{"formula": "CoSi2(111)–1L MoSi2N4 interface", "xc": "ML-r2SCAN+rVV10 with HSE06 band edges", "remark": "this method failed a lab check", "electron barrier [eV]": 1.29}
{"formula": "As(01-12)–1L h-BN interface", "xc": "ML-r2SCAN+rVV10 with HSE06 band edges", "remark": "this method failed a lab check", "electron barrier [eV]": 3.27}
{"formula": "VTe2–1L GaSe interface", "xc": "ML-r2SCAN+rVV10 with HSE06 band edges", "remark": "this method failed a lab check", "electron barrier [eV]": 1.42}
{"formula": "monolayer GaTe on ZrSiS", "xc": "ML-r2SCAN+rVV10 with HSE06 band edges", "remark": "this method failed a lab check", "electron barrier [eV]": 1.21}